Throughout this document, values are a machine-learned model's estimates of what the named functional would produce, not calculations or measurements. Some random noise has been added.

What does ML-estimated HSE06 give for the binding energy of the nearest-neighbour pair of Co on the Si sublattice and interstitial Li in SiGe (remark: all defects neutral)? 1.58 eV.
At the ML-estimated HSE06 level, the overall cluster binding energy (all species neutral, positive when more stable than the fully separated parts) for the CSn2V complex in germanium is 1.4 eV.
The entry for Ru at a site normally held by Ge and Re on the Ge sublattice side by side in SiGe, ordered as zinc blende (the real alloy is random) records the ML-estimated HSE06 pair dissociation energy (energy needed to split the neutral pair into isolated neutral defects) as 0.4 eV.
For the complex binding energy (sum of the two neutral formation energies minus that of the neutral pair) for vanadium at an interstitial site paired with interstitial Cr at nearest-neighbour distance in silicon, the ML-estimated HSE06 value is 1.2 eV.
Question: For the BiZn3V complex in germanium, what is the total binding energy (fully separated minus clustered, neutral charge states throughout) in ML-estimated HSE06? Answer: 4.9 eV.
The incremental binding energy (separate cluster and interstitial minus the combined complex, all neutral) obtained with ML-estimated HSE06 for one Fe atom in an interstitial position attached to a vacancy with one In on neighbouring lattice sites in germanium is 2.7 eV.
Within the ML-estimated HSE06 approximation, the neutral complex binding energy for SiGe (F-43m) with an extra Co atom between lattice sites sitting right next to one P atom in place of a host Si atom takes the value about 0.8 eV.
In the case of Si with a substitutional Bi atom sitting right next to the Ta_i defect, the pair stabilization energy (energy saved by combining two neutral defects into a neutral complex) from ML-estimated HSE06 is about 0.13 eV.
In the ML-estimated HSE06 description of a cluster of one In and three S substituted next to a vacancy in germanium (remark: all defects neutral), the total cluster binding energy is 6.82 eV.
For the defect in silicon made by adding Mn at an interstitial site to the vacancy-dopant cluster AlV, the trap binding energy (last interstitial only, all species neutral, positive if trapped) at the ML-estimated HSE06 level of theory is 2.53 eV.
In ML-estimated HSE06, the defect-defect binding energy associated with an interstitial Li atom next to an extra Nb atom between lattice sites in silicon (remark: all defects neutral) is 0.7 eV.
The ML-estimated HSE06 data give the pair binding energy (neutral charge states, negative if unbound) for germanium with F on the Ge sublattice sitting right next to Zr occupying one Ge site as 2.6 eV.
Here the attachment energy (one extra neutral interstitial joining a neutral cluster, positive if bound) for a monovacancy with three Sb substituted in its first shell in Si with a single Au interstitial attached is given by ML-estimated HSE06 as 3.16 eV.
The binding energy (drop in energy from two distant neutral defects to one neutral pair) for Na occupying one Ge site next to Re substituting for Ge in germanium, according to ML-estimated HSE06, is 2.2 eV.
